crystal	space group	theory	highest polar longitudinal frequency [cm-1]
monoclinic Sr3IrO5	C2/c	ML-DFT (r2SCAN)	672
Ca10(PO4)6Se	P-3	ML-DFT (r2SCAN)	1137
Ra3P4O13	C2/c	ML-DFT (r2SCAN)	1267
rhombohedral Ba2CaV2O8	R-3m	ML-DFT (r2SCAN)	936
HfBe4Zn2Te2Se6	R-3m	ML-r²SCAN+rVV10 and r²SCAN	547
triclinic AsTeS2	P1	ML-r²SCAN+rVV10 and r²SCAN	396
trigonal KMgIO6	P312	ML-DFT (r2SCAN)	770
rhombohedral Sr6YGa(LuO3)6	R-3	ML-DFT (r2SCAN)	645
TaRh2MoO6	R3	ML-r²SCAN+U and HSE06	725
CsPO2Cl2	Pnma	ML-DFT (r2SCAN)	1259
monoclinic NdIn3S6	P21/m	ML-DFT (r2SCAN)	346
Li4(OH)3I	P21/m	ML-DFT (r2SCAN)	3768
tetragonal Ac2HfGeTe3Se4	P42/mcm	ML-r²SCAN+rVV10 and r²SCAN	273
SrNi2O4	I41/a	ML-PBEsol+U	678
monoclinic neodymium orthoantimonate	C2/c	ML-DFT (r2SCAN)	743
trigonal SrNiO2	P3121	ML-DFT (r2SCAN)	673
monoclinic ZnNiVO4	C2/m	ML-r²SCAN+U and HSE06	760
monoclinic Zn3Te2Se	Cc	ML-r²SCAN+rVV10 and r²SCAN	227
HfTi7BeCu7O24	P-1	ML-r²SCAN+U and HSE06	909
BaAgScSe3	P21/m	ML-DFT (r2SCAN)	266
monoclinic Ag2Hg3F8	C2/m	ML-r²SCAN and HSE06	412
trigonal potassium lutetium double molybdate	P-3m1	ML-DFT (r2SCAN)	999
monoclinic Bi7SbAs8S24	P21/m	ML-r²SCAN and r²SCAN+rVV10	374
rhombohedral ruthenium diselenide	R3m	ML-r²SCAN and r²SCAN+rVV10	319